A fitted model's guesses for real and hypothetical materials

Compound; Space group; Case; Functional; Remark; Result
CaSnIr4; F-43m; (210) surface; ML-RPBE; -; O adsorption energy (RPBE) -0.26 eV
InAlSnO5; C2/m, no. 12; -; ML-r2SCAN+rVV10; -; predicted band gap Eg 2.73 eV
La2Si2O7; C2/m; temperature: 300; ML-r2SCAN meta-GGA; -; mean κ_lat at 300 K with no phonon–isotope scattering (r2SCAN phonon BTE) 4.2 W m⁻¹ K⁻¹
(10-10)-oriented Fe3GaSi2 surface; P6/mmm, no. 191; -; ML-RPBE; -; *CO adsorption energy ΔE from RPBE -1.60 eV
Ga4SnSb2Te; I-42m, no. 121; tin-on-antimony antisite defect (Sn_Sb); ML-HSE06 hybrid DFT; further charges may be stable; (0/-1) level relative to the valence band maximum 0.00 eV
Al(NH3)2I3; C2/m, no. 12; -; ML-r2SCAN+rVV10; -; electron effective mass m* 0.41 m_e
TlCuMoSe2S2; C2, no. 5; -; ML-r2SCANh; -; ε_inf 7.09
YMoO3; Pnma; (121) surface; ML-r2SCAN+U; -; ionization potential 4.51 eV
MgCo6AsP3; Amm2; -; ML-r2SCAN meta-GGA; -; Drude plasma energy ħΩ_p 1.92 eV
Ti2CCl2/single-layer α-In2Se3 (tetrahedral indium down) contact; -; -; ML-r2SCAN+rVV10 with HSE06 band edges; this method failed a lab check; φBn 0.72 eV
Ta2Pd3Se8; Pbam, no. 55; 300 K; ML-r2SCAN+rVV10; -; κL (isotopically pure) 8.5 W m⁻¹ K⁻¹
SrNi3Zn2; P6/mmm, no. 191; -; ML-r2SCAN meta-GGA; -; enthalpy of formation -0.19 eV atom⁻¹
AcCoSn3N30; P-1, no. 2; -; ML-r2SCANh; without LO-TO splitting; highest phonon wavenumber at q = 0 (without LO–TO splitting) 2410 cm^-1
amorphous lanthanum aluminum yttrium hafnium oxynitride (Al/(La+Al+Y+Hf) = 0.16, Y/(La+Al+Y+Hf) = 0.06, Hf/(La+Al+Y+Hf) = 0.05, N/(N+O) = 0.32); -; -; ML-r2SCAN+rVV10; a learned potential made the glass; density ρ 5.99 g/cm^3
Sr8Nb3SbO18; Pmm2, no. 25; -; ML-TASK; -; predicted band gap Eg 3.81 eV
MgGaZrN3; Imm2, no. 44; -; ML-HSE06 hybrid DFT; -; predicted band gap Eg 2.10 eV
Ti2AlN (0001) contact to ThNiSn (110); -; -; ML-r2SCAN+rVV10 with HSE06 band edges; this method failed a lab check; φBn -0.07 eV
MgIn15Bi4; P4/mmm; -; ML-HSE06 hybrid DFT; -; predicted band gap Eg 0.00 eV
(001)-oriented RbY2Au4 surface; I4/mmm, no. 139; -; ML-r2SCAN meta-GGA; -; electron work function 1.34 eV
(111)-oriented Fr2AgBiCl6 surface; Fm-3m, no. 225; -; ML-r2SCAN+rVV10; -; ionization potential 5.54 eV
Ni3Ga/hafnium oxide, interfacial oxygen 2 nm⁻²; -; -; ML-r2SCAN meta-GGA; a learned potential made the glass; work of separation W_sep without relaxation 2.12 J/m2
silver iodide (110) covered by PdHg (101); -; -; ML-r2SCAN+rVV10; this method failed a lab check; interface separation energy 0.71 J/m2
Be2Fe contact to silicon (111); -; -; ML-r2SCAN with HSE06 band edges; this method failed a lab check; φBn 0.47 eV
LiSr2AgB2S6; I-4, no. 82; -; ML-r2SCAN+rVV10; -; enthalpy of formation -1.25 eV atom⁻¹